These calculated values have been blurred a little, so none is exact.

According to approximate r2SCAN, the E_rel of an interstitial in bulk Ge vs. the main interface site for Cu as an interstitial at the interface of GaAs on Ge(110) (1.46×10¹⁴ per cm²) (remark: another sort of site lies lower) equals about 0.1 eV.
If approximate HSE06 is used for Te substituting for Ge or Si at the interface between Si0.5Ge0.5 and the Ge(001) substrate (1.55×10¹⁴ per cm²) (remark: the alloy is an ordered stand-in), the resulting energy with respect to the main interfacial site when replacing germanium in the first atomic layer of Si0.5Ge0.5 is 0.03 eV.
Entry for the Si0.5Ge0.5/Ge(001) heterojunction with Li incorporated interstitially at the interface (1.55×10¹⁴ per cm²) (remark: the alloy is an ordered stand-in): approximate r2SCAN interstitial energy in the Si0.5Ge0.5 interior with respect to the main interface site = -0.1 eV.
The predicted energy at the As site in bulk In0.25Ga0.75As relative to the main interface site for the In0.25Ga0.75As/GaAs(001) heterostructure with an interfacial As atom replaced by N (1.56×10¹⁴ per cm²), using approximate r2SCAN, is about 0.0 eV.
For a system consisting of Br as an interstitial at the interface of Si0.5Ge0.5 on Si(111) (1.95×10¹⁴ per cm²) (remark: another sort of site lies lower; the alloy is an ordered stand-in), the approximate r2SCAN energy at the Ge site in bulk Si0.5Ge0.5 relative to the main interface site is about -0.98 eV.
Result for Se_Ge at the GaAs/Ge(001) heterointerface (1.55×10¹⁴ per cm²), approximate r2SCAN level, E(Ge site, interior of Ge) − E(main interface site): 0.36 eV.
The short answer is that the approximate r2SCAN interfacial interstitial energy relative to the main interface site for the In0.25Ga0.75N/GaN(0001) heterojunction with an interfacial H interstitial (2.85×10¹⁴ per cm²) is 0.03 eV.
